Estimates, from a fitted model

Table. ML-estimated C44 [GPa].
CuNbGe is 90
Cs3Li2Tb2I2Br9 is 7.0
Ba8SiP4O20 is 36.6
Fe0.9Rh0.1 is 111
ScTi0.81Nb0.19S3 is 41.6
TiOsO4 is 109
TbInF6 is 25.4
BaMn2Al9 is 63
NbRuAu is 95
Tl2Fe3Ru2S8 is 23.4
DyB4IrW is 128
Cs2Rb3Cr2Br2Cl9 is 6.6
HoW2B2C is 116
Si0.954Sn0.046 is 69
Rh3C is 76
NbY is 29.2
GaAsSbB is 76
Pd0.9Ti0.1 is 97
Fe1.17Rh0.83 is 102
EuMn is 22.3
LiGaI5Br is 7.0